Estimates, from a fitted model

# ML-estimated band-gap energy [eV]; ML-estimated thermal conductivity κ [W/(m K)]; ML-estimated volume per atom [Å³]
KTbSe2 = 3.02, 2.7, 29.0
Ca2AgSbO4 = 2.96, 2.3, 15.55
GeO0.03Te0.97 [R3m] = 0.65, 1.5, 27.1
Mg0.18Mn0.82GeN2 = 2.80, 10, 12.09
MnPd2S4 = 0.73, 4.0, 18.57
Bi0.6Sc4.4AsS4 [Immm] = 0.73, 4.0, 21.2
SrAlPO = 2.71, 6.2, 18.87
Sr3B2N4 = 3.49, 3.3, 16.40